ML-HSE06 with spin–orbit coupling predicts that Ga₀.₅₆₂₅Al₀.₄₃₇₅As/Al₀.₅₆₂₅Ga₀.₄₃₇₅P₀.₈₁₂₅Sb₀.₁₈₇₅ (substrate: AlAs₀.₆₈₇₅P₀.₃₁₂₅(001)) (remark: this method failed a lab check) has a valence band offset ΔEv (positive if lower in Al₀.₅₆₂₅Ga₀.₄₃₇₅P₀.₈₁₂₅Sb₀.₁₈₇₅) of 0.09 eV. ML-HSE06 with spin–orbit coupling predicts that GaSb₀.₁₈₇₅As₀.₈₁₂₅/Ga₀.₂₅In₀.₇₅P (substrate: In₀.₃₇₅Ga₀.₆₂₅As(001)) (remark: this method failed a lab check) has a valence band offset ΔEv (positive if lower in In₀.₇₅Ga₀.₂₅P) of 0.63 eV. ML-HSE06 with spin–orbit coupling predicts that GaAs/GaSb₀.₆₂₅As₀.₃₇₅ (substrate: InP(001)) (remark: this method failed a lab check) has a valence band offset ΔEv (positive if lower in GaAs₀.₃₇₅Sb₀.₆₂₅) of -0.34 eV. ML-HSE06 with spin–orbit coupling predicts that Cd₀.₈₁₂₅Zn₀.₁₈₇₅Se/Al₀.₄₃₇₅In₀.₅₆₂₅As (substrate: InAs(001)) (remark: this method failed a lab check) has a valence band offset ΔEv (positive if lower in In₀.₅₆₂₅Al₀.₄₃₇₅As) of -0.67 eV. ML-HSE06 with spin–orbit coupling gives InAs/In0.375Al0.625As0.5Sb0.5 on AlAs(001) (remark: this method failed a lab check) a valence band offset ΔEv (positive if lower in In₀.₃₇₅Al₀.₆₂₅As₀.₅Sb₀.₅) of -0.19 eV. ML-HSE06 with spin–orbit coupling predicts that In₀.₅₆₂₅Al₀.₂₅Ga₀.₁₈₇₅As/Ga₀.₅In₀.₅Sb (substrate: In₀.₁₂₅Al₀.₈₇₅Sb(001)) (remark: this method failed a lab check) has a valence band offset ΔEv (positive if lower in In₀.₅Ga₀.₅Sb) of -0.55 eV. ML-HSE06 with spin–orbit coupling gives AlP/Hg₀.₁₈₇₅Zn₀.₈₁₂₅Se₀.₈₁₂₅Te₀.₁₈₇₅ (substrate: GaAs(001)) (remark: this method failed a lab check) a valence band offset ΔEv (positive if lower in Hg₀.₁₈₇₅Zn₀.₈₁₂₅Se₀.₈₁₂₅Te₀.₁₈₇₅) of -0.49 eV. ML-HSE06 with spin–orbit coupling gives In0.5625Al0.4375P/GaAs0.1875P0.8125 on InP(001) (remark: this method failed a lab check) a valence band offset ΔEv (positive if lower in GaAs₀.₁₈₇₅P₀.₈₁₂₅) of -0.54 eV. ML-HSE06 with spin–orbit coupling gives InAs/Ga₀.₇₅In₀.₂₅Sb (substrate: InAs(110)) (remark: this method failed a lab check) a valence band offset ΔEv (positive if lower in In₀.₂₅Ga₀.₇₅Sb) of -0.75 eV. ML-HSE06 with spin–orbit coupling gives GaSb₀.₀₆₂₅As₀.₉₃₇₅/Ga₀.₅₆₂₅In₀.₄₃₇₅P (substrate: GaAs(001)) (remark: this method failed a lab check) a valence band offset ΔEv (positive if lower in In₀.₄₃₇₅Ga₀.₅₆₂₅P) of 0.57 eV. ML-HSE06 with spin–orbit coupling predicts that Ge₀.₉₀₆₂₅Si₀.₀₉₃₇₅/Ge₀.₆₅₆₂₅Si₀.₃₄₃₇₅ (substrate: Si₀.₇₅Ge₀.₂₅(001)) (remark: this method failed a lab check) has a valence band offset ΔEv (positive if lower in Si₀.₃₄₃₇₅Ge₀.₆₅₆₂₅) of 0.26 eV. ML-HSE06 with spin–orbit coupling predicts that Ga₀.₆₈₇₅In₀.₃₁₂₅As/Al₀.₅₆₂₅Ga₀.₄₃₇₅As₀.₄₃₇₅Sb₀.₅₆₂₅ (substrate: AlP(110)) (remark: this method failed a lab check) has a valence band offset ΔEv (positive if lower in Al₀.₅₆₂₅Ga₀.₄₃₇₅As₀.₄₃₇₅Sb₀.₅₆₂₅) of -0.35 eV. ML-HSE06 with spin–orbit coupling predicts that GaSb/Mg₀.₈₁₂₅Cd₀.₁₈₇₅Se (substrate: InP(001)) (remark: this method failed a lab check) has a valence band offset ΔEv (positive if lower in Cd₀.₁₈₇₅Mg₀.₈₁₂₅Se) of 2.39 eV. ML-HSE06 with spin–orbit coupling predicts that Al₀.₂₅Ga₀.₇₅As₀.₁₂₅P₀.₈₇₅/Al₀.₄₃₇₅In₀.₅₆₂₅As (substrate: GaP(001)) (remark: this method failed a lab check) has a valence band offset ΔEv (positive if lower in In₀.₅₆₂₅Al₀.₄₃₇₅As) of -0.69 eV. ML-HSE06 with spin–orbit coupling gives Al0.875Ga0.125As/In0.0625Ga0.9375As0.3125P0.6875 on GaAs(001) (remark: this method failed a lab check) a valence band offset ΔEv (positive if lower in In₀.₀₆₂₅Ga₀.₉₃₇₅As₀.₃₁₂₅P₀.₆₈₇₅) of -0.30 eV. ML-HSE06 with spin–orbit coupling gives Mg₀.₆₈₇₅Hg₀.₃₁₂₅Te/CdTe (substrate: MgTe(110)) (remark: this method failed a lab check) a valence band offset ΔEv (positive if lower in CdTe) of -0.29 eV.